Machine-learning estimates, not calculations

{"compound": "trigonal MgO₂H₂(0001)/rhombohedral SmSI(0001)", "method": "surrogate r2SCAN+rVV10", "interface separation energy [J/m^2]": 0.17}
{"compound": "Tl(0001) on a tetragonal zirconia-type HfO₂(001) substrate", "method": "surrogate r2SCAN+rVV10", "remark": "this method failed a lab check: a work of adhesion's change between two substrates", "work of interfacial separation per unit area [J/m^2]": 0.46}
{"compound": "Mg(0001) on a BaO(110) substrate", "method": "surrogate r2SCAN+rVV10", "remark": "this method failed a lab check: a work of adhesion's change between two substrates", "work of interfacial separation per unit area [J/m^2]": 1.07}
{"compound": "Cmcm YSi(010) on F-43m ZnS(111)B", "method": "surrogate r2SCAN+rVV10", "remark": "this method failed a lab check: work of separation", "interface separation energy [J/m^2]": 1.53}
{"compound": "face-centered cubic Al(111)/tetragonal Zr₉S₂(101)", "method": "surrogate r2SCAN+rVV10", "interface separation energy [J/m^2]": 3.1}
{"compound": "P-6m2 TaN(10-10) on R3m InSe(0001)", "method": "surrogate r2SCAN+rVV10", "remark": "this method failed a lab check: work of separation", "interface separation energy [J/m^2]": 0.32}
{"compound": "ζ-Fe2N-type V₂C(111)/tetragonal PtS(110)", "method": "surrogate r2SCAN+rVV10", "remark": "this method failed a lab check: work of separation", "interface separation energy [J/m^2]": 3.83}
{"compound": "stannite-type Cu₂CdSnTe₄(001)/cubic CdSe(100)", "method": "surrogate r2SCAN+rVV10", "interface separation energy [J/m^2]": 0.99}
{"compound": "trigonal ZrS₂(0001)/rhombohedral CsICl₂(11-20)", "method": "surrogate r2SCAN+rVV10", "interface separation energy [J/m^2]": 0.21}
{"compound": "hexagonal MoC(11-20)/B2 TbZn(110)", "method": "surrogate r2SCAN+rVV10", "interface separation energy [J/m^2]": 3.53}
{"compound": "γ-Ni(100)/tetragonal Bi₂O₂Se(103)", "method": "surrogate r2SCAN+rVV10", "remark": "this method failed a lab check: work of separation", "interface separation energy [J/m^2]": 2.01}
{"compound": "cubic LaPb₃(100)/monoclinic NbTe₂(20-1)", "method": "surrogate r2SCAN+rVV10", "interface separation energy [J/m^2]": 1.13}
{"compound": "6H SiC(10-10) on P63mc GaN(10-10)", "method": "surrogate r2SCAN+rVV10", "interface separation energy [J/m^2]": 4.09}
{"compound": "Im-3m Nb(110) on Immm CsS(011)", "method": "surrogate r2SCAN+rVV10", "remark": "this method failed a lab check: work of separation", "interface separation energy [J/m^2]": 1.79}
{"compound": "Al(111) on a ScPO₄(100) substrate", "method": "surrogate r2SCAN+rVV10", "remark": "this method failed a lab check: a work of adhesion's change between two substrates", "work of interfacial separation per unit area [J/m^2]": 0.49}
{"compound": "fcc Cu(111)/tetragonal PdHg(111)", "method": "surrogate r2SCAN+rVV10", "interface separation energy [J/m^2]": 2.61}
{"compound": "Im-3m Ta(110) on P4/mmm CuAu(110)", "method": "surrogate r2SCAN+rVV10", "interface separation energy [J/m^2]": 4.3}
{"compound": "P4/mmm FeNi(101) on I4/mmm Ba3In2O6(001)", "method": "surrogate r2SCAN+rVV10", "remark": "this method failed a lab check: work of separation", "interface separation energy [J/m^2]": 1.6}
{"compound": "tetragonal TiGa₃(112)/hexagonal Sr(0001)", "method": "surrogate r2SCAN+rVV10", "interface separation energy [J/m^2]": 1.69}
{"compound": "1T-PtTe₂(0001)/body-centered tetragonal Pa(101)", "method": "surrogate r2SCAN+rVV10", "interface separation energy [J/m^2]": 2.08}
{"compound": "cubic LaRu₂(111)/Cu3Au-type VIr₃(100)", "method": "surrogate r2SCAN+rVV10", "interface separation energy [J/m^2]": 3.88}
{"compound": "hexagonal Ho(0001)/cubic BP(110)", "method": "surrogate r2SCAN+rVV10", "remark": "this method failed a lab check: work of separation", "interface separation energy [J/m^2]": 3.11}
{"compound": "MgCu2-type ZrW₂(110)/B3 BeTe(110)", "method": "surrogate r2SCAN+rVV10", "remark": "this method failed a lab check: work of separation", "interface separation energy [J/m^2]": 2.58}
{"compound": "Pm-3m TiRu(110) on P6322 Ni3N(0001)", "method": "surrogate r2SCAN+rVV10", "interface separation energy [J/m^2]": 4.82}
{"compound": "orthorhombic Cu₃Sn(100)/trigonal ZrTe₂(0001)", "method": "surrogate r2SCAN+rVV10", "interface separation energy [J/m^2]": 0.51}
{"compound": "rhombohedral Sr₂NI(0001)/rhombohedral NaInS₂(10-11)", "method": "surrogate r2SCAN+rVV10", "interface separation energy [J/m^2]": 0.26}
{"compound": "monoclinic Cu₆Sn₅(110)/orthorhombic Nb₂B₃(111)", "method": "surrogate r2SCAN+rVV10", "interface separation energy [J/m^2]": 2.75}
{"compound": "γ-Ni(110)/tetragonal Pr₂O₂Te(103)", "method": "surrogate r2SCAN+rVV10", "remark": "this method failed a lab check: work of separation", "interface separation energy [J/m^2]": 1.96}
{"compound": "Cmcm ScSi(010) on P63/mcm Zr5Si3(10-10)", "method": "surrogate r2SCAN+rVV10", "interface separation energy [J/m^2]": 2.78}
{"compound": "P63/mmc Hf3Al3C5(0001) on Im-3m Nb(110)", "method": "surrogate r2SCAN+rVV10", "interface separation energy [J/m^2]": 3.37}
{"compound": "Rh(111) on RuB2(110) (ruthenium diboride structure)", "method": "surrogate r2SCAN+rVV10", "remark": "this method has passed no lab check, and failed one on pairs that react", "work of interfacial separation per unit area [J/m^2]": 4.53}
{"compound": "hexagonal NiAs(10-11)/rutile-type IrO₂(101)", "method": "surrogate r2SCAN+rVV10", "interface separation energy [J/m^2]": 2.05}